Estimates, from a fitted model

For each compound: ML-estimated lattice constant [ångströms]; ML-estimated Debye temperature [K]; ML-estimated bulk modulus [GPa]
Sc<sub>5.8</sub>Er<sub>0.2</sub>Pd<sub>7</sub>Al<sub>16</sub> (#225) 10.72 419 121
Ge<sub>0.93</sub>Sn<sub>0.07</sub> (#227) 6.35 339 71
Mo<sub>5</sub>Cr<sub>2</sub>O<sub>16</sub> (#139) 6.73 418 80
Pd<sub>2</sub>Fe<sub>3</sub>Dy (#191) 4.961 307 131
CuNa<sub>2</sub>Sb (#216) 6.88 240 29.2
ordered In<sub>0.5</sub>Al<sub>0.5</sub>Cl<sub>3</sub> (#148) 6.93 201 14.2
BrIn<sub>2</sub>RbS<sub>3</sub> (#227) 10.00 178 26.8
Mn<sub>2</sub>Fe<sub>0.05</sub>Co<sub>0.95</sub>Al (#216) 6.168 478 133
AsRu<sub>3</sub> (#223) 6.46 327 249
SrMn<sub>2</sub>SeS<sub>6</sub> (#225) 8.82 275 44.8
CeAs<sub>12</sub>Au<sub>4</sub> (#204) 8.22 238 86
SrAgIn (P63/mmc) 6.99 194 43.2
PbMn (#123) 4.094 180 47.0
Nb<sub>5</sub>N<sub>4</sub>P<sub>4</sub> (#87) 5.750 532 213
BaSrFe<sub>4</sub>O<sub>7.3</sub>S<sub>0.7</sub> (#162) 6.50 354 80
In2CF2 (P-3m1) 5.128 233 42.8